Estimates from a network trained on simulations for known or invented materials (not first-principles results)

[ML-r2SCAN meta-GGA] TiSe/InAlAs2(001) metal-semiconductor junction: interface energy per unit area = 0.6 J m⁻²